Machine-learning estimates, not calculations

Imma BaAg2(112) on P6/mmm HfB2(10-11) / surrogate r2SCAN+rVV10 / interface separation energy 2 J/m^2
cubic lead(111) with a cubic vanadium nitride (100) overlayer / surrogate r2SCAN+rVV10 / interface separation energy 0.9 J/m^2
cubic zinc telluride (110) with a tetragonal BaNb₇O₉(001) overlayer / surrogate r2SCAN+rVV10 (remark: this method failed a lab check: work of separation) / interface separation energy 0.6 J/m^2
R-3m TlBiS2(10-11) on Pmn21 Cu2MgSiS4(110) / surrogate r2SCAN+rVV10 / interface separation energy 0.5 J/m^2
P4132 Nb3Al2C(110) on P63/mmc Tc(0001) / surrogate r2SCAN+rVV10 / interface separation energy 4.4 J/m^2
tetragonal copper gallium diselenide (110) with a cubic SrPd₂(110) overlayer / surrogate r2SCAN+rVV10 (remark: this method failed a lab check: work of separation) / interface separation energy 1.7 J/m^2
P63/mmc Mo2GaC(0001) on Fm-3m K2O(111) / surrogate r2SCAN+rVV10 (remark: this method failed a lab check: work of separation) / interface separation energy 0.6 J/m^2
Pnma MoGe2(001) on P6/mmm TaB2(10-11) / surrogate r2SCAN+rVV10 / interface separation energy 2.7 J/m^2
cubic lithium iodide (110) with a cubic LaPb₃(110) overlayer / surrogate r2SCAN+rVV10 (remark: this method failed a lab check: work of separation) / interface separation energy 0.4 J/m^2
cubic boron nitride (110) with a cubic cobalt monosilicide (110) overlayer / surrogate r2SCAN+rVV10 (remark: this method failed a lab check: work of separation) / interface separation energy 1.6 J/m^2
hexagonal lutetium(0001) with a cubic SrTl(100) overlayer / surrogate r2SCAN+rVV10 / interface separation energy 2.2 J/m^2
cubic dititanium carbide (111) with a hexagonal hafnium(10-10) overlayer / surrogate r2SCAN+rVV10 / interface separation energy 4.4 J/m^2
cubic titanium cobalt antimonide (110) with a tetragonal AlInAs₂(112) [zincblende (110)] overlayer / surrogate r2SCAN+rVV10 / interface separation energy 2.3 J/m^2
Au(001) on YB-ended YB2(11−21) (aluminium diboride structure) / surrogate r2SCAN+rVV10 (remark: this method has passed no lab check, and failed one on pairs that react) / work of interfacial separation per unit area 2.7 J/m^2
tetragonal Hf₂Ge(112) with a cubic cobalt disilicide (110) overlayer / surrogate r2SCAN+rVV10 / interface separation energy 3.8 J/m^2
P-6m2 TaN(11-20) on Fd-3m Ge(100) / surrogate r2SCAN+rVV10 (remark: this method failed a lab check: work of separation) / interface separation energy 2.7 J/m^2